ML-DFT-r2SCAN gives Hf2O6Si [C2/c, #15] a static dielectric constant κ of 14.
ML-DFT-r2SCAN gives the (01-1) Co4Ga5Ru5V9Zr6 surface [P1, #1] a specific surface energy of 2.4 J/m^2.
ML-DFT-r2SCAN predicts that the (211) surface of Pd2Be [I4/mcm] has a work function φ of 4.8 eV.
ML-r2SCAN with HSE06 band edges gives S-site Sb in S3Sc2 [C2/m, #12] (remark: further charges may be stable) a (+1/0) donor level above the valence band of 1.0 eV.
ML-r2SCAN+rVV10 predicts that Pbcn CaB2O4(001) on P21/c As2S3(010) (remark: this method failed a lab check) has a W_sep of 0.3 J/m^2.
ML-r2SCAN+rVV10 predicts that the (11-20) ordered Mg0.2Cd0.8S surface [R3m, #160] (from the bulk band edges) has a VBM depth below vacuum of 6.3 eV.
ML-r2SCAN with HSE06 band edges predicts that Zn-site Cu in ordered Mg0.5Zn0.5Se0.5S0.5 [R3m, #160] (remark: further charges may be stable) has a (0/-1) acceptor level above the valence band of 1.2 eV.
ML-DFT-r2SCAN gives the (100) As3Si20Sr4 surface [Pm-3n, #223] a specific surface energy of 0.9 J/m^2.
ML-r2SCAN+rVV10 gives the Ca(100)/FeAs2(010) interface (remark: this method failed a lab check) a W_sep of 2.3 J/m^2.
ML-DFT-r2SCAN gives Mo3Si on 4H-SiC(000-1) an interface energy of 2.2 J/m^2.
ML-DFT-r2SCAN gives Ti66Ta17Zr17 amorphous alloy (remark: a learned potential made the glass) a ΔEf of 0.1 eV atom⁻¹.
ML-DFT-r2SCAN gives Ga at infinite dilution in Ti [P63/mmc, #194] an E_sol relative to the pure solute element of -1.1 eV.